Surrogate-model predictions

ML-predicted HSE06 gives a vacancy on the Al site next to an O interstitial in α-Al2O3 a complex binding energy for total charge 0 of 2.57 eV.
estimated HSE06 gives a complex of interstitial F and a Mn atom at an interstitial site in h-BN [P63/mmc] a binding energy of the pair in charge state 0 of 1.87 eV.
estimated HSE06 predicts that O occupying one C site next to Cl on the C sublattice in zinc-blende SiC has a fixed-charge binding energy (q = +1) of 1.1 eV.
surrogate HSE06 gives a nearest-neighbor pair of a Ga atom at an interstitial site and As in place of one O atom in monoclinic Ga2O3 an energy gain upon As_O(+5) + Ga_i(+3) → As_O–Ga_i(+8) of -2.97 eV.
ML-HSE06 gives Sn on Al's site next to Zn on Al's site in wurtzite AlN [P63mc] (remark: shallow levels aren't counted) a transition level above valence band (0/-2) of 4.97 eV.
ML-predicted r2SCAN gives S(i) with charge -2 in rhombohedral YOF a migration energy of 1.65 eV.
ML-estimated HSE06 predicts that substitutional Mn on the Sn site with a single Ta atom replacing Sn as its nearest neighbour in tetragonal rutile SnO2 has a binding energy (positive if they attract) (Mn_Sn(+1) + Ta_Sn(+1) → Mn_Sn–Ta_Sn(+2)) of -0.13 eV.
surrogate r2SCAN gives vacancy-assisted I on Ge sites (with V_Ge) with charge -2 in Ge [Fd-3m] (diamond-cubic) a hopping barrier for long-range diffusion of 1.39 eV.
estimated HSE06 gives substitutional Al on the Zr sublattice paired with Si replacing a Zr atom in monoclinic ZrO2 [P21/c] an energy gain upon Al_Zr(0) + Si_Zr(0) → Al_Zr–Si_Zr(0) of 0.79 eV.
ML-predicted HSE06 gives interstitial Be paired with an O_i interstitial in beta-Si3N4 [P63/m] a binding energy of the neutral pair of 5.63 eV.
ML-estimated HSE06 predicts that the N_i defect next to the In-on-Hf substitution in monoclinic HfO2 [P21/c] (remark: shallow levels aren't counted) has a (+3/+2) level measured from the valence band maximum of 0.12 eV.
surrogate HSE06 predicts that La substituting for Sr beside Hf substituting for Sr in tetragonal SrTiO3 has a binding energy for E_F pinned at mid-gap of -0.07 eV.
ML-predicted HSE06 gives the nearest-neighbour pair of an interstitial Si atom and the Co interstitial in silicon (remark: shallow levels aren't counted) a transition level above valence band (0/-1) of 0.95 eV.
ML-estimated HSE06 predicts that interstitial K next to interstitial Li in zinc-blende InP has a binding energy with the Fermi level at the valence band's top of -0.25 eV.
estimated HSE06 gives a nearest-neighbor pair of substitutional Sc on the Hf sublattice and Cd substituting for Hf in HfZrO4 [Pc] (an ordered alloy) (remark: shallow levels aren't counted) a transition level above valence band (0/-1) of 0.95 eV.
surrogate HSE06 predicts that a complex of yttrium substituting for calcium and an extra, interstitial nitrogen atom in fluorite CaF2 has a binding energy (positive if they attract) (Y_Ca(+1) + N_i(0) → Y_Ca–N_i(+1)) of 0.12 eV.
estimated HSE06 predicts that In on La's site next to Sr on La's site in rhombohedral LaAlO3 (remark: shallow levels aren't counted) has a +1/0 ionization level above the VBM of 0.3 eV.
estimated HSE06 gives the nearest-neighbour configuration of Lu at a site normally held by Ga and Si on the Ga sublattice in zinc-blende GaP [F-43m] a binding energy with the Fermi level at mid-gap of 0.09 eV.
surrogate HSE06 predicts that a nearest-neighbor pair of a Cl atom at an interstitial site and substitutional Ga on the Mg sublattice in B1 MgO (remark: shallow levels aren't counted) has a transition level above valence band (+2/+1) of 2.66 eV.
ML-HSE06 gives Na at a site normally held by La and O at an interstitial site on neighbouring sites in hexagonal La2O3 a binding energy of the neutral pair of 0.94 eV.
ML-estimated HSE06 predicts that a complex of substitutional Li on the Al sublattice and a V_As vacancy in zinc-blende AlAs (remark: shallow levels aren't counted) has a ε(+1/-1) referenced to the valence band edge of 0.88 eV.
estimated HSE06 predicts that lanthanum in place of one molybdenum atom paired with a V_Mo vacancy in bulk 2H-MoS2 (remark: shallow levels aren't counted) has a thermodynamic charge transition level (-2/-3) from the valence band of 1.33 eV.
ML-predicted hybrid DFT (HSE06) predicts that Sr on Ga's site next to interstitial vanadium (V, which isn't a vacancy) in CuAu-I ordered InGaAs2 [P-4m2] (an ordered alloy) has an E_bind (p-type limit, E_F = E_v, > 0 is attractive) of 1.05 eV.
ML-predicted r2SCAN gives the interstitial Ta atom with charge +1 in GaAs (zinc-blende) a long-range migration barrier of 1.65 eV.
estimated HSE06 predicts that B atom at an interstitial site in charge state +3 in quartz-type GeO2 has a hopping barrier for long-range diffusion of 0.94 eV.
ML-HSE06 gives a nearest-neighbor pair of a missing O atom and substitutional Cl on the O sublattice in rutile TiO2 [P42/mnm] a binding energy (positive if they attract) (between neutral defects) of 0.02 eV.
surrogate HSE06 gives a single Si atom replacing S in the first coordination shell of a single Ag atom replacing Zn in sphalerite (ZnS) (remark: shallow levels aren't counted) a ε(0/-1) above the valence band maximum of 1.09 eV.
ML-predicted HSE06 predicts that a complex of a C_O substitution and a vacant O site in cubic Sc2O3 [Ia-3] (remark: shallow levels aren't counted) has a ε(+2/+1) above the valence band maximum of 2.75 eV.
surrogate HSE06 predicts that the nearest-neighbour pair of Be on the In sublattice and a single Ga atom replacing In in bixbyite In2O3 has a complex binding energy with E_F at the conduction band's bottom of -0.01 eV.
ML-predicted r2SCAN predicts that Si-site Mg with an adjacent Si vacancy in NiSi2 (fluorite-type) has a migration energy of 1.97 eV.
ML-HSE06 gives Li substituting for Ga in the first coordination shell of Y substituting for Ga in wurtzite GaN a binding energy of the complex formed via Li_Ga(-1) + Y_Ga(0) → Li_Ga–Y_Ga(-1) of 0.24 eV.
ML-estimated r2SCAN predicts that the Ti interstitial with charge +2 in CdTe [F-43m] (zinc-blende) has a rate-limiting migration barrier of 0.98 eV.